Within ML-r²SCAN, AsPt8Y2 [Amm2] is found to have a colour CIELAB (L*) of 82.